Rough figures, taken from calculations and perturbed at random

Y on Al's site next to interstitial O in α-Al2O3 was studied in approximate HSE06, where its binding energy (positive if they attract) (Y_Al(0) + O_i(0) → Y_Al–O_i(0)) equals 0.22 eV.
A vacant silicon site beside a carbon atom occupying a silicon site in β-Si3N4 was studied in approximate HSE06 (remark: C_Si–v_Si(+1) can rearrange into a lower defect; the host may rearrange around C_Si–v_Si(+1); C_Si–v_Si can rearrange into a lower defect; v_Si can rearrange into a lower defect), where its energy gain upon C_Si(+1) + v_Si(0) → C_Si–v_Si(+1) equals 3.19 eV.
Within approximate HSE06, the C_B-O_N pair in h-BN in P63/mmc is found to have a neutral complex dissociation energy of 1.11 eV.
F at an interstitial site in the first coordination shell of Zr occupying one Hf site in monoclinic HfO2 in P21/c was studied in approximate HSE06 (remark: Zr_Hf–F_i can rearrange into a lower defect; F_i can rearrange into a lower defect), where its binding energy (positive if they attract) (Zr_Hf(0) + F_i(-1) → Zr_Hf–F_i(-1)) equals -0.35 eV.
The V_O defect with a single Li atom replacing Zn as its nearest neighbour in wurtzite ZnO in P63mc was studied in approximate HSE06 (remark: a level of Li_Zn(0) may be missing; Li_Zn probably holds its hole too weakly here), where its neutral-state association energy equals 2.27 eV.
A complex of the Mg-on-Zr substitution and Ge at a site normally held by Zr at nearest-neighbour separation in monoclinic ZrO2 was studied in approximate HSE06, where its binding energy (attraction positive) for Ge_Zr(0) + Mg_Zr(-2) → Ge_Zr–Mg_Zr(-2) equals 0.48 eV.
Within approximate HSE06, the B_Si-V_Ge pair in SiGe, ordered as zinc blende (the real alloy is random) (remark: B_Si–v_Ge(-2) can rearrange into a lower defect; B_Si(-1) can rearrange into a lower defect; v_Ge(-1) can rearrange into a lower defect) is found to have an association energy for B_Si(-1) + v_Ge(-1) → B_Si–v_Ge(-2) of -0.12 eV.
A nearest-neighbor pair of substitutional B on the Ga sublattice and a B_Ga substitution in wurtzite GaN was studied in approximate HSE06, where its binding energy for B_Ga(0) + B_Ga(0) → B_Ga–B_Ga(0) equals -0.56 eV.
A complex of F replacing an O atom and a H interstitial in InGaZnO4 in P2/m (an ordered alloy) was studied in approximate HSE06, where its E_B (neutral) equals 0.4 eV.
Within approximate HSE06, the Cd-on-Ga substitution and a vacant P site side by side in 3C-GaP (remark: v_P can rearrange into a lower defect) is found to have a binding energy, neutral complex from neutral partners of 2.92 eV.
Within approximate HSE06, a complex of substitutional arsenic on the silicon sublattice and interstitial silicon in diamond cubic Si in Fd-3m (remark: As_Si–Si_i(-1) has rearranged away from the named sites) is found to have a pair binding energy at total charge -1 of 1.64 eV.
Within approximate HSE06, interstitial H next to interstitial H in Cu2O in Pn-3m is found to have a binding energy (positive if they attract) (Fermi level at mid-gap) of 1.28 eV.
Within approximate HSE06, the nearest-neighbour configuration of the B_Mg substitutional defect and a single B atom replacing Mg in B1 MgO (remark: some electrons of B_Mg(-2) may be the host's own) is found to have an equilibrium binding energy at the conduction band's bottom of 4.32 eV.
The N_O-Y_La pair in hexagonal La2O3 was studied in approximate HSE06 (remark: the host may rearrange around N_O–Y_La(+3); the host may rearrange around N_O(+3); N_O(+3) may not be converged), where its pair binding energy at total charge +3 equals 0.38 eV.
Within approximate HSE06, a single H interstitial paired with the N vacancy at nearest-neighbour distance in sinoite (Si2N2O) (remark: v_N–H_i can rearrange into a lower defect; v_N can rearrange into a lower defect) is found to have a reaction energy gain for v_N(+1) + H_i(+1) → v_N–H_i(+2) of 0.32 eV.
The Hf_Al-Mg_Al complex in rhombohedral LaAlO3 was studied in approximate HSE06, where its fixed-charge binding energy for Hf_Al(+1) + Mg_Al(-1) → Hf_Al–Mg_Al(0) equals -0.22 eV.